# Predictions of a model fitted to DFT for materials that may not exist

At the ML-r2SCAN+rVV10 with HSE06 band edges level, CeO2 (110) with a ZrGe2 (010) overlayer (remark: this method failed a lab check) shows an electron Schottky barrier of 0.75 eV. According to ML-r2SCAN+rVV10 with HSE06 band edges, Ca4Sb2O (001) with a Pt (100) overlayer (remark: this method failed a lab check) has an electron Schottky barrier of 0.44 eV. According to ML-r2SCAN+rVV10 with HSE06 band edges, ScPO4 (110) with a FeAl3Si2 (001) overlayer (remark: this method failed a lab check) has an electron Schottky barrier of 1.38 eV. According to ML-r2SCAN+rVV10 with HSE06 band edges, P63/mcm Hf5Ge3(10-10) on R-3m Bi2Te2S(0001) (remark: this method failed a lab check) has an electron Schottky barrier of -0.63 eV. According to ML-r2SCAN+rVV10 with HSE06 band edges, CuInTe2 (110) with a FeCo (110) overlayer, fit 2 (remark: this method failed a lab check) has an electron Schottky barrier of 0.09 eV. According to ML-r2SCAN+rVV10 with HSE06 band edges, cubic ZnS (111)A with a PrMg (111) overlayer, fit 2 (remark: this method failed a lab check; 4f levels left out) has an electron Schottky barrier of 0.99 eV. According to ML-r2SCAN+rVV10 with HSE06 band edges, Pnma Nb2C(100) on R-3m MgCN2(01-12) (remark: this method failed a lab check) has an electron Schottky barrier of 1.72 eV. At the ML-r2SCAN+rVV10 with HSE06 band edges level, I4/mcm TiSb2(101) on I4/mcm TlSe(110), fit 3 (remark: this method failed a lab check) shows an electron Schottky barrier of 0.19 eV.